# Surrogate-model predictions for real and hypothetical materials (not first-principles results)

[ML-r2SCAN meta-GGA] La2Pt4ZnSi3 (P-4m2): compression modulus = 145 GPa
[ML-r2SCAN meta-GGA] orthorhombic Co3La2Si5 (Ibam, #72): compression modulus = 128 GPa
[ML-r2SCAN meta-GGA] Mg6NiRh5 (Immm): compression modulus = 122 GPa
[ML-r2SCAN+rVV10] rhombohedral AlNaGe2Se2 (R3m, #160): compression modulus = 43.0 GPa
[ML-r2SCAN meta-GGA] trigonal Sn4CrO11 (P-3m1, #164): compression modulus = 102 GPa
[ML-r2SCAN meta-GGA] tetragonal Y2La2Ge2O (I4/mmm, #139): compression modulus = 76 GPa
[ML-r2SCAN meta-GGA] orthorhombic V5Nb10Ge18 (Amm2, #38): compression modulus = 160 GPa
[ML-r2SCAN meta-GGA] tetragonal Be4Ni5Zn (P4/mmm, #123): compression modulus = 192 GPa